{"compound": "GaSb/Al0.5625Ga0.4375As0.3125Sb0.6875 on GaSb(001)", "method": "ML-HSE06 + SOC", "remark": "this method failed a lab check", "electron barrier from GaSb into Al0.5625Ga0.4375As0.3125Sb0.6875 [eV]": 0.2}
{"compound": "amorphous 86ZnO-14SnO2 (mol%)", "method": "ML-r2SCAN meta-GGA", "remark": "a learned potential made the glass", "static dielectric constant": 13}
{"compound": "amorphous C40N25Si35 (2.998 g/cm3)", "method": "ML-r2SCAN+rVV10", "remark": "a learned potential made the glass", "per-atom formation energy [eV/atom]": -0.2}
{"compound": "(100) orthorhombic perovskite erbium aluminate surface", "method": "ML-r2SCAN meta-GGA", "remark": "4f levels left out", "ionization potential [eV]": 6.5}